Surrogate-model predictions

ML-r2SCAN+rVV10 gives a film of Pm-3n V$_{3}$Ge(100) on Fm-3m Pt(111) a work of separation W$_{sep}$ of 4.87 J/m2. ML-r2SCAN+rVV10 gives Ba(110) on SnO2-ended BaSnO3(001) (cubic perovskite structure) (remark: this method failed a lab check: a work of adhesion's change between two substrates) a work of separation W$_{sep}$ of 2.88 J/m2. ML-r2SCAN+rVV10 predicts that a film of I4/m Nb$_{5}$Se$_{4}$(100) on Amm2 BaTiO$_{3}$(010) (remark: this method failed a lab check: work of separation) has a work of separation W$_{sep}$ of 0.54 J/m2. ML-r2SCAN+rVV10 gives Pm-3m HfRu(100) on P42/mnm TiO2(101) (remark: this method failed a lab check: work of separation) a work of separation W$_{sep}$ of 3.45 J/m2.